Read every value below as a machine-learned estimate of what the stated method would give, not as a calculation or measurement. Some random noise has been added.

Modelling Ti3Pt5 (relaxed from COD 1522192) on Si(110) with an extra Cu atom between lattice sites at the interface (remark: an idealized interface) with estimated r2SCAN, one finds that the solute segregation energy (energy with the dopant at its preferred interface site less that with it in the semiconductor) is about -1.6 eV.
Turning to Fe(110) bonded to O-ended PdCoO2(0001) (delafossite structure) with O at a dose of 4.4e14 cm^-2 in between (remark: not checked against measurements), the estimated r2SCAN relaxed film-substrate work of separation amounts to about 1.96 J/m2.
Estimated r2SCAN | Sn substituting for Si at the interface of V2B3 (relaxed from COD 1510956) on Si(001) (remark: an idealized interface) | interfacial segregation energy (energy at the preferred interface site, taking the semiconductor interior as zero) | -0.9 eV
In this work, the association energy (energy released on pairing, with all species neutral) for the Mn-on-La substitution next to Mo on the La sublattice in La2O3 at the estimated HSE06 level is 0.26 eV.
The estimated r2SCAN+rVV10 functional places the work of separation after relaxation for TiN(001)/Si-ended A15-type V3Si(111) with Ti impurities at 1.2e15 cm⁻² between film and substrate (remark: this method has passed no lab check, and failed one on pairs that react) at 3.3 J/m2.
With estimated r2SCAN, the segregation energy (dopant energy at the best interface site minus that inside the semiconductor) for a single P atom replacing Si placed at the ScRu (relaxed from COD 1523180)-on-Si(111) interface (remark: an idealized interface) is -0.7 eV.
The estimated r2SCAN functional places the segregation energy (best interface site versus semiconductor bulk, negative values favour pile-up) for the Bi-on-Si substitution at the interface of Rh2Si on Si(110) (remark: an idealized interface) at about -1.3 eV.
The estimated HSE06 result for the stepwise interstitial binding energy of a single Mo interstitial bound to a cluster of one C substituted next to a vacancy in silicon (remark: all defects neutral) is 3.9 eV.
With exchange and correlation described by estimated r2SCAN, the interfacial work of separation for a film of W(110) on Ni2Si(210) (Co2Si structure) with Cl at 0.39 monolayer coverage at the interface (remark: not checked against measurements) is 0.1 J/m2.
If estimated HSE06 is used for the nearest-neighbour configuration of Ti at an interstitial site and the Te-on-S substitution in ZnS (F-43m), the resulting binding energy (energy released when two neutral defects form a neutral pair) is about 0.7 eV.
Estimated interfacial work of separation (both surfaces relaxed, impurity retained by the one that binds it more strongly) for the AgMg(110)-on-Mg-ended MgB2(0001) (aluminium diboride structure) interface carrying 7.8e14 atoms/cm² of S (remark: this method has passed no lab check, and failed one on pairs that react) (estimated r2SCAN+rVV10): about 1.6 J/m².
The estimated HSE06 number for the pair binding strength (energy by which the neutral pair lies below its separate neutral constituents) of the first-neighbour pair formed by an added Cu atom on top of the layer and one Cr atom adsorbed on the sheet in monolayer MoSe2 is about 0.9 eV.
Q: What is the estimated r2SCAN+rVV10 relaxed adhesion energy (work per area to split the interface, minimized over which surface keeps the impurity) for a film of Pd(001) on PtCoO2(11-20) (delafossite structure) with 4.6e14 F atoms per square centimetre at the interface (remark: this method has passed no lab check, and failed one on pairs that react)? A: 1.89 J/m2.
What does estimated HSE06 give for the pair stabilization energy (energy saved by combining two neutral defects into a neutral complex) of the O_Si substitutional defect and one Sb atom in place of a host Si atom side by side in SiGe (F-43m)? 0.9 eV.
Question: For substitutional As at the Si(111) face beneath a layer of IrGe (remark: an idealized interface), what is the segregation energy per atom (most stable interface position minus a position inside the semiconductor) in estimated r2SCAN? Answer: -0.4 eV.
For the defect-defect binding energy of the nearest-neighbour configuration of interstitial Cu and an interstitial H atom in cubic BN (remark: all defects neutral), estimated HSE06 yields 2.7 eV.
For an extra C atom between lattice sites located at the Si(111)/Y (hcp) boundary (remark: an idealized interface), estimated r2SCAN gives the best-site segregation energy as about -3.6 eV.
Turning to the nearest-neighbour pair of a single F interstitial and the Cd_Ge substitutional defect in SiGe (F-43m), the estimated HSE06 pair dissociation energy (energy needed to split the neutral pair into isolated neutral defects) amounts to about 1.57 eV.
